Machine-learning estimates, not calculations

tungstenite (tungsten disulphide) (space group P6_3/mmc), Ta-Cr pair (Ta(W)–Cr(i)) / estimated HSE (remark: shallow levels aren't counted) / (0/+) donor level above the valence band: 1.15 eV
m-zirconium oxide, Cu-Sr pair (Cu(Zr)–Sr(Zr)) / surrogate HSE (remark: shallow levels aren't counted) / (5-/4-) transition level above the valence band: 3.58 eV
wurtzite AlN (space group P63mc), Mn on Al's site next to P on Al's site / ML-estimated HSE (remark: shallow levels aren't counted) / (2+/3+) triple donor level above the valence band: 0.31 eV
alpha-Al2O3 (space group R-3c), Sn on Al's site next to Ta on Al's site / ML-predicted HSE (remark: shallow levels aren't counted) / acceptor ionization energy (-/0): 6.42 eV